Surrogate-model predictions

estimated HSE06 hybrid DFT run on anatase (TiO2), K on Ti's site next to interstitial Li finished: binding energy Eb (EF at midgap, > 0 is attractive) = 0.48 eV
ML-predicted HSE06 hybrid DFT run on wurtzite ZnO [P6_3mc, hexagonal], cadmium–indium defect pair (Cd_{Zn}–In_{Zn}) finished: binding energy Eb ((Cd_{Zn}–In_{Zn})^{•} from Cd_{Zn}^{×} + In_{Zn}^{•}, > 0 is attractive) = 0.04 eV